* Zr(0001) bonded to LaOBr(001) (matlockite structure): ML-r²SCAN+rVV10 (remark: this method failed a lab check) θc 129 °
* Mn1 O5 V4 (space group Cmcm): ML-r²SCAN+U magnetic energy difference ΔE = E_other − EFM (lowest-energy other order) -274 meV per magnetic atom